Surrogate-model predictions for materials that may not exist.

compound & space group & theory & result \\
\hline
cubic La12Y4In3SbAu4 & F-43m & ML-DFT-r2SCAN & reflectance at 650 nm 59.4 % \\
cubic Ba4SrSb3O12 & Im-3m & ML-DFT-r2SCAN & incompressibility K 126 GPa \\
tetragonal TiOS & P4/nmm & ML-DFT-r2SCAN & transverse sound velocity 3.96 km s⁻¹ \\
tetragonal scandium manganese iridium boride (Sc2MnIr5B2) & P4/mbm & ML-DFT-r2SCAN & interband imaginary permittivity ε″ at 0.5 eV 29.9 \\
monoclinic ordered Dy3Ho3Sb2.5P2.5 & C2/m & ML-DFT-r2SCAN & interband imaginary permittivity ε″ at 0.5 eV 13.1 \\
hexagonal hafnium tantalum aluminum carbide (Hf2Ta2AlC3) & P63/mmc & ML-DFT-r2SCAN & maximum plasma frequency 3.49 eV \\
Se3CdTe4 & Pmn21 & ML-r2SCAN+rVV10 & C12 18 GPa \\
cubic ordered Mg0.5Zn0.5Ti3 & Pm-3 & ML-DFT-r2SCAN & λ at the reflectance dip 442 nm \\
Cr(110) in contact with Si-terminated W5Si3(110) & - & ML-r2SCAN+rVV10 & interfacial separation 1.76 Å \\
BaCo2Ti2O8 & R-3 & ML-r2SCAN+U & average acoustic velocity 3.64 km s⁻¹ \\
monoclinic strontium iridium oxide (SrIr2O6) & P21/m & ML-DFT-r2SCAN & absolute value of the spin polarization at E_F 0.0 % \\
hexagonal Ca4Al2GaAs3Pd2 & P63/mmc & ML-DFT-r2SCAN & interband imaginary permittivity ε″ at 1.5 eV 8.4 \\